Surrogate-model predictions

β-Ga2O3, C_O-F_i pair / ML-HSE06 / binding energy of the +4 complex: 1.59 eV
wurtzite AlN, Hf_Al-Ni_i pair / ML-HSE06 (remark: shallow levels aren't counted) / thermodynamic 0/-1 level above the valence band: 5.18 eV
diamond, tin in place of one carbon atom beside platinum replacing a carbon atom / surrogate HSE06 / defect-pair binding energy for Pt_C(-1) + Sn_C(0) → Pt_C–Sn_C(-1): 0.83 eV
HfO2 (Pca21), Ag_Hf substitutional defect and N occupying one O site side by side / surrogate HSE06 / binding energy (positive if they attract) (Fermi level at the conduction band's bottom): -0.49 eV